Properties predicted by machine learning for materials that may not exist (not first-principles results).

[ML-HSE06 with spin–orbit coupling] In0.9375Ga0.0625As0.8125Sb0.1875/In0.3125Ga0.6875As on InP(001) (remark: this method failed a lab check): hole barrier from the first layer into the second = 0.31 eV
[ML-HSE06 with spin–orbit coupling] interface of In₀.₄₃₇₅Ga₀.₅₆₂₅Sb with Al₀.₉₃₇₅Ga₀.₀₆₂₅As, (001) orientation, at the in-plane lattice constant of Al₀.₀₆₂₅Ga₀.₉₃₇₅Sb (remark: this method failed a lab check): hole barrier from the first layer into the second = 0.92 eV
[ML-HSE06 with spin–orbit coupling] interface of In₀.₅Ga₀.₅As with Al₀.₃₇₅Ga₀.₆₂₅As₀.₈₁₂₅Sb₀.₁₈₇₅, (001) orientation, at the in-plane lattice constant of Al₀.₃₁₂₅Ga₀.₆₈₇₅Sb (remark: this method failed a lab check): hole barrier from the first layer into the second = -0.08 eV
[ML-HSE06 with spin–orbit coupling] interface of In₀.₅Ga₀.₅As with Al₀.₆₈₇₅Ga₀.₃₁₂₅As, (001) orientation, at the in-plane lattice constant of GaAs (remark: this method failed a lab check): hole barrier from the first layer into the second = 0.56 eV
[ML-HSE06 with spin–orbit coupling] interface of Zn₀.₀₆₂₅Mg₀.₉₃₇₅Te with In₀.₉₃₇₅Ga₀.₀₆₂₅P, (001) orientation, at the in-plane lattice constant of GaAs (remark: this method failed a lab check): hole barrier from the first layer into the second = 0.09 eV
[ML-HSE06 with spin–orbit coupling] interface of aluminum antimonide with InP₀.₇₅Sb₀.₂₅, (001) orientation, at the in-plane lattice constant of In₀.₃₁₂₅Ga₀.₆₈₇₅Sb (remark: this method failed a lab check): hole barrier from the first layer into the second = 0.01 eV
[ML-HSE06 with spin–orbit coupling] interface of Hg₀.₃₇₅Zn₀.₆₂₅S with In₀.₇₅Al₀.₂₅As₀.₅₆₂₅Sb₀.₄₃₇₅, (110) orientation, at the in-plane lattice constant of GaSb (remark: this method failed a lab check): hole barrier from the first layer into the second = -0.93 eV
[ML-HSE06 with spin–orbit coupling] interface of InAs₀.₃₇₅P₀.₆₂₅ with In₀.₂₅Al₀.₇₅As, (110) orientation, at the in-plane lattice constant of In₀.₈₇₅Al₀.₁₂₅P (remark: this method failed a lab check): hole barrier from the first layer into the second = 0.23 eV
[ML-HSE06 with spin–orbit coupling] interface of In₀.₁₈₇₅Al₀.₁₂₅Ga₀.₆₈₇₅As₀.₅P₀.₅ with Hg₀.₃₁₂₅Zn₀.₆₈₇₅S, (001) orientation, at the in-plane lattice constant of GaP (remark: this method failed a lab check): hole barrier from the first layer into the second = 0.98 eV
[ML-HSE06 with spin–orbit coupling] interface of In₀.₈₁₂₅Ga₀.₁₈₇₅P with AlAs₀.₀₆₂₅Sb₀.₉₃₇₅, (001) orientation, at the in-plane lattice constant of Al₀.₈₁₂₅Ga₀.₁₈₇₅Sb (remark: this method failed a lab check): hole barrier from the first layer into the second = -0.25 eV
[ML-HSE06 with spin–orbit coupling] interface of Si₀.₁₅₆₂₅Ge₀.₈₄₃₇₅ with Si₀.₀₆₂₅Ge₀.₉₃₇₅, (001) orientation, at the in-plane lattice constant of GaAs (remark: this method failed a lab check): hole barrier from the first layer into the second = -0.08 eV
[ML-HSE06 with spin–orbit coupling] interface of Hg₀.₃₇₅Cd₀.₆₂₅Se with indium arsenide, (001) orientation, at the in-plane lattice constant of InP (remark: this method failed a lab check): hole barrier from the first layer into the second = -0.50 eV
[ML-HSE06 with spin–orbit coupling] interface of Al₀.₁₂₅Ga₀.₈₇₅As with Si₀.₂₈₁₂₅Ge₀.₅₉₃₇₅Sn₀.₁₂₅, (110) orientation, at the in-plane lattice constant of Si₀.₅Ge₀.₅ (remark: this method failed a lab check): hole barrier from the first layer into the second = -0.68 eV
[ML-HSE06 with spin–orbit coupling] interface of Si₀.₆₂₅Ge₀.₂₅Sn₀.₁₂₅ with Si₀.₉₆₈₇₅Ge₀.₀₃₁₂₅, (110) orientation, at the in-plane lattice constant of Ge (remark: this method failed a lab check): hole barrier from the first layer into the second = 0.24 eV
[ML-HSE06 with spin–orbit coupling] interface of Al₀.₂₅Ga₀.₇₅P with In₀.₁₂₅Al₀.₈₇₅P, (001) orientation, at the in-plane lattice constant of In₀.₂₅Al₀.₇₅As (remark: this method failed a lab check): hole barrier from the first layer into the second = 0.41 eV
[ML-HSE06 with spin–orbit coupling] Al0.5625Ga0.4375As/MgS0.875Se0.0625Te0.0625 on GaAs(110) (remark: this method failed a lab check): hole barrier from the first layer into the second = 1.67 eV
[ML-HSE06 with spin–orbit coupling] InAs/GaAs0.5625Sb0.4375 on InP(001) (remark: this method failed a lab check): hole barrier from the first layer into the second = -0.21 eV
[ML-HSE06 with spin–orbit coupling] interface of GaAs₀.₅Sb₀.₅ with indium phosphide, (110) orientation, at the in-plane lattice constant of AlAs₀.₈₇₅Sb₀.₁₂₅ (remark: this method failed a lab check): hole barrier from the first layer into the second = 0.84 eV
[ML-HSE06 with spin–orbit coupling] interface of In₀.₇₅Ga₀.₂₅As with Al₀.₆₂₅Ga₀.₃₇₅Sb, (001) orientation, at the in-plane lattice constant of InAs (remark: this method failed a lab check): hole barrier from the first layer into the second = -0.29 eV
[ML-HSE06 with spin–orbit coupling] AlP/Al0.25Ga0.75As0.5P0.5 on GaAs(001) (remark: this method failed a lab check): hole barrier from the first layer into the second = -0.62 eV
[ML-HSE06 with spin–orbit coupling] interface of GaAs₀.₂₅P₀.₇₅ with GaP₀.₈₇₅Sb₀.₁₂₅, (001) orientation, at the in-plane lattice constant of Zn₀.₂₅Cd₀.₇₅Se (remark: this method failed a lab check): hole barrier from the first layer into the second = -0.10 eV
[ML-HSE06 with spin–orbit coupling] interface of In₀.₀₆₂₅Ga₀.₉₃₇₅Sb with GaAs₀.₂₅Sb₀.₇₅, (001) orientation, at the in-plane lattice constant of GaSb (remark: this method failed a lab check): hole barrier from the first layer into the second = 0.05 eV
[ML-HSE06 with spin–orbit coupling] interface of In₀.₈₁₂₅Al₀.₁₈₇₅As with Al₀.₅₆₂₅Ga₀.₄₃₇₅Sb, (001) orientation, at the in-plane lattice constant of InP (remark: this method failed a lab check): hole barrier from the first layer into the second = -0.66 eV
[ML-HSE06 with spin–orbit coupling] interface of Al₀.₁₂₅Ga₀.₈₇₅N with Mg₀.₃₇₅Zn₀.₆₂₅O, (101̄0) orientation, at the in-plane lattice constant of In₀.₃₁₂₅Al₀.₆₈₇₅N (remark: this method failed a lab check): hole barrier from the first layer into the second = 0.30 eV
[ML-HSE06 with spin–orbit coupling] In0.1875Ga0.8125As0.5P0.5/ZnSe0.5625Te0.4375 on AlP(001) (remark: this method failed a lab check): hole barrier from the first layer into the second = -0.01 eV
[ML-HSE06 with spin–orbit coupling] interface of cadmium telluride with CdS₀.₂₅Te₀.₇₅, (110) orientation, at the in-plane lattice constant of CdTe (remark: this method failed a lab check): hole barrier from the first layer into the second = 0.07 eV
[ML-HSE06 with spin–orbit coupling] interface of Al₀.₄₃₇₅Ga₀.₅₆₂₅As₀.₄₃₇₅Sb₀.₅₆₂₅ with germanium, (110) orientation, at the in-plane lattice constant of GaAs (remark: this method failed a lab check): hole barrier from the first layer into the second = -0.08 eV
[ML-HSE06 with spin–orbit coupling] In0.4375Ga0.5625As/In0.25Ga0.75As0.75Sb0.25 on InP(110) (remark: this method failed a lab check): hole barrier from the first layer into the second = -0.25 eV
[ML-HSE06 with spin–orbit coupling] interface of InAs₀.₀₆₂₅P₀.₉₃₇₅ with Zn₀.₃₇₅Cd₀.₅Mg₀.₁₂₅Se, (001) orientation, at the in-plane lattice constant of InAs₀.₈₇₅P₀.₁₂₅ (remark: this method failed a lab check): hole barrier from the first layer into the second = 0.51 eV
[ML-HSE06 with spin–orbit coupling] interface of AlAs₀.₆₂₅Sb₀.₃₇₅ with Al₀.₅Ga₀.₅Sb, (001) orientation, at the in-plane lattice constant of GaSb (remark: this method failed a lab check): hole barrier from the first layer into the second = -0.39 eV
[ML-HSE06 with spin–orbit coupling] interface of Zn₀.₁₈₇₅Cd₀.₈₁₂₅Se with ZnSe₀.₀₆₂₅Te₀.₉₃₇₅, (001) orientation, at the in-plane lattice constant of GaP₀.₁₂₅Sb₀.₈₇₅ (remark: this method failed a lab check): hole barrier from the first layer into the second = -0.79 eV
[ML-HSE06 with spin–orbit coupling] interface of Si₀.₅₆₂₅Ge₀.₄₀₆₂₅Sn₀.₀₃₁₂₅ with tin, (110) orientation, at the in-plane lattice constant of Si (remark: this method failed a lab check): hole barrier from the first layer into the second = -0.64 eV